{"formula": "Rh6AuAl", "sg": "#12", "case": "(31-2) slab", "xc": "ML-RPBE", "adsorption energy of COOH by RPBE [eV]": -0.8}
{"formula": "Rb2TiO3", "sg": "#64", "case": "(010) slab", "xc": "ML-r2SCAN", "ionization potential [eV]": 4.0}
{"formula": "KNa2AsO4", "sg": "#31", "xc": "ML-r2SCAN", "remark": "without LO-TO splitting", "highest zone-center phonon frequency [cm⁻¹]": 830}
{"formula": "MgNi2P2", "sg": "#139", "case": "Mg diffusing interstitially, path: the easiest", "xc": "ML-r2SCAN on a learned potential's paths", "migration barrier [eV]": 0.3}
{"formula": "TiNi3/ZnS (001) metal-semiconductor junction", "xc": "ML-r2SCAN with HSE06 band edges", "remark": "this method failed a lab check", "electron barrier [eV]": 1.1}
{"formula": "YScO4", "sg": "Cmmm", "case": "temperature: 300", "xc": "ML-r2SCAN", "mean lattice thermal conductivity with one isotope of each element at 300 K by the Boltzmann equation in r2SCAN [W/(m K)]": 15}
{"formula": "Ga2AlP3", "sg": "Cmc21", "xc": "ML-r2SCAN+rVV10", "hole mass [m_e]": 0.6}
{"formula": "La6Se2S3", "sg": "#225", "xc": "ML-HSE06", "estimated band gap [eV]": 0.0}